I3La3O6U (P63/m, no. 176)
functional: ML-r2SCAN
CBM effective mass: 12.1 m0

Ca6HfGa2Si6Pd12 (P-31m)
functional: ML-r2SCAN
estimated bandgap: 0.00 eV

Ba3Bi4Se12Y2 (P-1, no. 2)
functional: ML-r2SCAN+rVV10
CBM effective mass: 0.42 m0

Pt3Sn(111)/single-layer PbI2
functional: ML-r2SCAN+rVV10 with HSE06 band edges
remark: this method failed a lab check
n-type barrier height: 0.56 eV

BiPdY (F-43m, no. 216), Sn-on-Bi substitution
functional: ML-HSE06
remark: further charges may be stable
transition level ε(0/1−) measured from the VBM: 0.01 eV

AlLuNb2O8 (Pbam, no. 55)
functional: ML-r2SCAN
total (electronic + ionic) dielectric constant: 23.8

As3Ba6Sb (P21/m, no. 11)
functional: ML-r2SCAN+rVV10
remark: without LO-TO splitting
highest Γ-point phonon frequency: 159 cm⁻¹

AgO4PZn (P21/c, no. 14), Ag antisite on the Zn site
functional: ML-DD-RSH-CAM
remark: further charges may be stable
transition level ε(0/1−) measured from the VBM: 2.66 eV

BH2P (P3m1, no. 156)
functional: ML-r2SCAN+rVV10
remark: without LO-TO splitting
highest Γ-point phonon frequency: 2807 cm⁻¹

Br6Fr2HgSn (P21/c, no. 14)
functional: ML-r2SCAN+rVV10
CBM effective mass: 0.32 m0

zinc blende-structured SiC(110) covered by Tl(0001)
functional: ML-r2SCAN+rVV10 with HSE06 band edges
n-type barrier height: 0.57 eV

O6WY2 (312) surface (C2/c, no. 15)
functional: ML-r2SCAN
ionisation energy: 6.64 eV

Ag2Ba5Br20ThV2 (P-1, no. 2)
functional: ML-r2SCAN+rVV10
CBM effective mass: 15.1 m0

junction between AgNbO3 and PbTiO3, (001) orientation, at the in-plane lattice constant of PbTiO3
functional: an ML model of a dielectric-dependent hybrid with spin–orbit coupling
remark: this method failed a lab check
valence-band offset (first layer minus the second layer): -0.26 eV

Ag2La5Sn (I4/mcm, no. 140), neutral La monovacancy, La-rich limit
functional: ML-r2SCAN
E_form: 1.39 eV

CdF2(110) covered by Ba(110)
functional: ML-r2SCAN+rVV10 with HSE06 band edges
n-type barrier height: -0.26 eV